Surrogate-model predictions

Within ML-estimated r²SCAN+rVV10, Fm-3m Pt(110) on Pm-3m TaIr3(110) is found to have a work of separation of 6.9 J/m².
Within ML-estimated r²SCAN+rVV10, PtSn2 (110) [Fm-3m]/HoS (100) [Fm-3m] is found to have a work of separation of 1.31 J/m².
Fm-3m Cu(111) on Cmcm ZrSi2(010) was studied in ML-estimated r²SCAN+rVV10, where its work of separation equals 3.43 J/m².
Within ML-estimated r²SCAN+rVV10, Fm-3m ScSb(100) on Im-3m Ir3Ge7(110) is found to have a work of separation of 1.59 J/m².
Within ML-estimated r²SCAN+rVV10, Nb5Se4 (100) [I4/m]/GaGeTe (0001) [R-3m] (remark: this method failed a lab check: work of separation) is found to have a work of separation of 0.19 J/m².